Surrogate-model predictions for materials that may not exist.

Q: What does an ML model of a dielectric-dependent hybrid + spin-orbit coupling give for the β-(AlₓGa₁₋ₓ)₂O₃ (x = 0.625)/β-Al₁.₅In₀.₂₅Ga₀.₂₅O₃ interface, (010) orientation, at the in-plane lattice constant of β-AlGaO₃ (remark: this method failed a lab check)?
A: The E_c(β-Al₁.₅In₀.₂₅Ga₀.₂₅O₃) - E_c(β-Al₁.₂₅Ga₀.₇₅O₃) is -0.42 eV.

Task: estimate the ML model of a dielectric-dependent hybrid + spin-orbit coupling result for the CaSnO₃/NaTaₓNb₁₋ₓO₃ (x = 0.5) interface, (001) orientation, at the in-plane lattice constant of BaSnO₃ (remark: this method failed a lab check).
Answer: E_c(NaTa₀.₅Nb₀.₅O₃) - E_c(CaSnO₃) -0.26 eV

Task: estimate the ML model of a dielectric-dependent hybrid + spin-orbit coupling result for the KNbO₃/KₓAg₁₋ₓTaO₃ (x = 0.5) interface, (001) orientation, at the in-plane lattice constant of SrTiO₃ (remark: this method failed a lab check).
Answer: E_c(K₀.₅Ag₀.₅TaO₃) - E_c(KNbO₃) 0.81 eV

Q: What does an ML model of a dielectric-dependent hybrid + spin-orbit coupling give for the BiInO₃/BaₓPb₁₋ₓZrO₃ (x = 0.5) interface, (001) orientation, at the in-plane lattice constant of SrZr₀.₅Sn₀.₅O₃ (remark: this method failed a lab check)?
A: The E_c(Ba₀.₅Pb₀.₅ZrO₃) - E_c(BiInO₃) is 0.64 eV.

Q: What does an ML model of a dielectric-dependent hybrid + spin-orbit coupling give for BiAl0.75Sc0.25O3/PbGeO3 on SrTiO3(001) (remark: this method failed a lab check)?
A: The E_c(PbGeO₃) - E_c(BiAl₀.₇₅Sc₀.₂₅O₃) is -2.07 eV.

Q: What does an ML model of a dielectric-dependent hybrid + spin-orbit coupling give for the PbHfO₃/CaSnO₃ interface, (001) orientation, at the in-plane lattice constant of BiAl₀.₂₅Sc₀.₇₅O₃ (remark: this method failed a lab check)?
A: The E_c(CaSnO₃) - E_c(PbHfO₃) is 0.12 eV.

Q: What does an ML model of a dielectric-dependent hybrid + spin-orbit coupling give for the LaScO₃/SrSnₓTi₁₋ₓO₃ (x = 0.5) interface, (001) orientation, at the in-plane lattice constant of PbSn₀.₅Ti₀.₅O₃ (remark: this method failed a lab check)?
A: The E_c(SrSn₀.₅Ti₀.₅O₃) - E_c(LaScO₃) is -1.31 eV.

Task: estimate the ML model of a dielectric-dependent hybrid + spin-orbit coupling result for the KTaO₃/NaTaO₃ interface, (001) orientation, at the in-plane lattice constant of PrScO₃ (remark: this method failed a lab check).
Answer: E_c(NaTaO₃) - E_c(KTaO₃) 0.28 eV

Q: What does an ML model of a dielectric-dependent hybrid + spin-orbit coupling give for PbZr0.75Ti0.25O3/BaSnO3 on SrZr0.25Hf0.75O3(001) (remark: this method failed a lab check)?
A: The E_c(BaSnO₃) - E_c(PbZr₀.₇₅Ti₀.₂₅O₃) is -1.37 eV.

Q: What does an ML model of a dielectric-dependent hybrid + spin-orbit coupling give for the SrTiO₃/BaₓPb₁₋ₓTiO₃ (x = 0.5) interface, (001) orientation, at the in-plane lattice constant of AgTaO₃ (remark: this method failed a lab check)?
A: The E_c(Ba₀.₅Pb₀.₅TiO₃) - E_c(SrTiO₃) is -0.19 eV.

Q: What does an ML model of a dielectric-dependent hybrid + spin-orbit coupling give for the β-(AlₓGa₁₋ₓ)₂O₃ (x = 0.625)/β-(AlₓGa₁₋ₓ)₂O₃ (x = 0.375) interface, (010) orientation, at the in-plane lattice constant of β-In₀.₂₅Ga₁.₇₅O₃ (remark: this method failed a lab check)?
A: The E_c(β-Al₀.₇₅Ga₁.₂₅O₃) - E_c(β-Al₁.₂₅Ga₀.₇₅O₃) is -0.50 eV.

Q: What does an ML model of a dielectric-dependent hybrid + spin-orbit coupling give for RbTaO3/NaTa0.5Sb0.5O3 on PbSn0.5Ti0.5O3(001) (remark: this method failed a lab check)?
A: The E_c(NaTa₀.₅Sb₀.₅O₃) - E_c(RbTaO₃) is 0.71 eV.

Task: estimate the ML model of a dielectric-dependent hybrid + spin-orbit coupling result for the β-AlInₓGa₁₋ₓO₃ (x = 0.25)/β-Al₁.₂₅In₀.₂₅Ga₀.₅O₃ interface, (010) orientation, at the in-plane lattice constant of β-Ga₂O₃ (remark: this method failed a lab check).
Answer: E_c(β-Al₁.₂₅In₀.₂₅Ga₀.₅O₃) - E_c(β-AlIn₀.₂₅Ga₀.₇₅O₃) 0.13 eV

Q: What does an ML model of a dielectric-dependent hybrid + spin-orbit coupling give for the β-(AlₓGa₁₋ₓ)₂O₃ (x = 0.75)/β-Al₁.₂₅In₀.₅Ga₀.₂₅O₃ interface, (010) orientation, at the in-plane lattice constant of β-Al₀.₅Ga₁.₅O₃ (remark: this method failed a lab check)?
A: The E_c(β-Al₁.₂₅In₀.₅Ga₀.₂₅O₃) - E_c(β-Al₁.₅Ga₀.₅O₃) is -1.18 eV.

Task: estimate the ML model of a dielectric-dependent hybrid + spin-orbit coupling result for the PbHfₓGe₁₋ₓO₃ (x = 0.75)/K₀.₅Na₀.₅Ta₀.₇₅Nb₀.₂₅O₃ interface, (001) orientation, at the in-plane lattice constant of KTaO₃ (remark: this method failed a lab check).
Answer: E_c(K₀.₅Na₀.₅Ta₀.₇₅Nb₀.₂₅O₃) - E_c(PbHf₀.₇₅Ge₀.₂₅O₃) -0.38 eV

Q: What does an ML model of a dielectric-dependent hybrid + spin-orbit coupling give for the BaₓSr₁₋ₓZrO₃ (x = 0.5)/BiInO₃ interface, (001) orientation, at the in-plane lattice constant of LaScO₃ (remark: this method failed a lab check)?
A: The E_c(BiInO₃) - E_c(Ba₀.₅Sr₀.₅ZrO₃) is -0.85 eV.

Task: estimate the ML model of a dielectric-dependent hybrid + spin-orbit coupling result for the CaSnO₃/BiScO₃ interface, (001) orientation, at the in-plane lattice constant of LaInO₃ (remark: this method failed a lab check).
Answer: E_c(BiScO₃) - E_c(CaSnO₃) 0.46 eV

Task: estimate the ML model of a dielectric-dependent hybrid + spin-orbit coupling result for LaAl0.75Sc0.25O3/BiAl0.5Y0.5O3 on YLuO3(001) (remark: this method failed a lab check).
Answer: E_c(BiAl₀.₅Y₀.₅O₃) - E_c(LaAl₀.₇₅Sc₀.₂₅O₃) -1.80 eV

Q: What does an ML model of a dielectric-dependent hybrid + spin-orbit coupling give for Ba0.5Pb0.5TiO3/KNbO3 on LaInO3(001) (remark: this method failed a lab check)?
A: The E_c(KNbO₃) - E_c(Ba₀.₅Pb₀.₅TiO₃) is -0.34 eV.

Task: estimate the ML model of a dielectric-dependent hybrid + spin-orbit coupling result for β-In0.25Ga1.75O3/β-AlIn0.25Ga0.75O3 on β-AlIn0.25Ga0.75O3(001) (remark: this method failed a lab check).
Answer: E_c(β-AlIn₀.₂₅Ga₀.₇₅O₃) - E_c(β-In₀.₂₅Ga₁.₇₅O₃) 0.71 eV

Q: What does an ML model of a dielectric-dependent hybrid + spin-orbit coupling give for the BaₓSr₁₋ₓTiO₃ (x = 0.5)/SrHfₓSn₁₋ₓO₃ (x = 0.25) interface, (001) orientation, at the in-plane lattice constant of GdScO₃ (remark: this method failed a lab check)?
A: The E_c(SrHf₀.₂₅Sn₀.₇₅O₃) - E_c(Ba₀.₅Sr₀.₅TiO₃) is 1.28 eV.

Q: What does an ML model of a dielectric-dependent hybrid + spin-orbit coupling give for Ba0.5Pb0.5ZrO3/LaGa0.75Sc0.25O3 on LaGa0.75Sc0.25O3(001) (remark: this method failed a lab check)?
A: The E_c(LaGa₀.₇₅Sc₀.₂₅O₃) - E_c(Ba₀.₅Pb₀.₅ZrO₃) is 1.79 eV.

Q: What does an ML model of a dielectric-dependent hybrid + spin-orbit coupling give for β-Al0.25Sc0.25Ga1.5O3/β-Al0.25Ga1.75O3 on β-Ga2O3(001) (remark: this method failed a lab check)?
A: The E_c(β-Al₀.₂₅Ga₁.₇₅O₃) - E_c(β-Al₀.₂₅Sc₀.₂₅Ga₁.₅O₃) is -0.22 eV.

Task: estimate the ML model of a dielectric-dependent hybrid + spin-orbit coupling result for the YScO₃/PbHfO₃ interface, (001) orientation, at the in-plane lattice constant of KNbO₃ (remark: this method failed a lab check).
Answer: E_c(PbHfO₃) - E_c(YScO₃) -2.80 eV

Task: estimate the ML model of a dielectric-dependent hybrid + spin-orbit coupling result for the β-AlₓIn₁₋ₓGaO₃ (x = 0.75)/β-(AlₓGa₁₋ₓ)₂O₃ (x = 0.375) interface, (2̄01) orientation, at the in-plane lattice constant of β-Al₁.₂₅Ga₀.₇₅O₃ (remark: this method failed a lab check).
Answer: E_c(β-Al₀.₇₅Ga₁.₂₅O₃) - E_c(β-Al₀.₇₅In₀.₂₅GaO₃) 0.16 eV

Task: estimate the ML model of a dielectric-dependent hybrid + spin-orbit coupling result for the LaAlO₃/SrₓPb₁₋ₓHfO₃ (x = 0.5) interface, (001) orientation, at the in-plane lattice constant of SrTiO₃ (remark: this method failed a lab check).
Answer: E_c(Sr₀.₅Pb₀.₅HfO₃) - E_c(LaAlO₃) -0.71 eV

Q: What does an ML model of a dielectric-dependent hybrid + spin-orbit coupling give for the β-Al₁.₂₅In₀.₅Ga₀.₂₅O₃/β-(AlₓGa₁₋ₓ)₂O₃ (x = 0.25) interface, (010) orientation, at the in-plane lattice constant of β-Al₀.₅In₀.₂₅Ga₁.₂₅O₃ (remark: this method failed a lab check)?
A: The E_c(β-Al₀.₅Ga₁.₅O₃) - E_c(β-Al₁.₂₅In₀.₅Ga₀.₂₅O₃) is 0.05 eV.

Task: estimate the ML model of a dielectric-dependent hybrid + spin-orbit coupling result for β-In0.5Ga1.5O3/β-AlIn0.5Ga0.5O3 on β-Ga2O3(−201) (remark: this method failed a lab check).
Answer: E_c(β-AlIn₀.₅Ga₀.₅O₃) - E_c(β-In₀.₅Ga₁.₅O₃) 0.45 eV

Q: What does an ML model of a dielectric-dependent hybrid + spin-orbit coupling give for the NaNbO₃/KₓNa₁₋ₓNbO₃ (x = 0.5) interface, (001) orientation, at the in-plane lattice constant of BaTiO₃ (remark: this method failed a lab check)?
A: The E_c(K₀.₅Na₀.₅NbO₃) - E_c(NaNbO₃) is -0.18 eV.

Q: What does an ML model of a dielectric-dependent hybrid + spin-orbit coupling give for the BaSnₓTi₁₋ₓO₃ (x = 0.5)/PbZrₓSn₁₋ₓO₃ (x = 0.75) interface, (001) orientation, at the in-plane lattice constant of Ba₀.₅Ca₀.₅HfO₃ (remark: this method failed a lab check)?
A: The E_c(PbZr₀.₇₅Sn₀.₂₅O₃) - E_c(BaSn₀.₅Ti₀.₅O₃) is -0.44 eV.

Q: What does an ML model of a dielectric-dependent hybrid + spin-orbit coupling give for the YInO₃/YLuO₃ interface, (001) orientation, at the in-plane lattice constant of PbZr₀.₅Hf₀.₅O₃ (remark: this method failed a lab check)?
A: The E_c(YLuO₃) - E_c(YInO₃) is 1.89 eV.

Task: estimate the ML model of a dielectric-dependent hybrid + spin-orbit coupling result for the Sr₀.₅Pb₀.₅Hf₀.₇₅Ge₀.₂₅O₃/KTaO₃ interface, (001) orientation, at the in-plane lattice constant of NdScO₃ (remark: this method failed a lab check).
Answer: E_c(KTaO₃) - E_c(Sr₀.₅Pb₀.₅Hf₀.₇₅Ge₀.₂₅O₃) -1.43 eV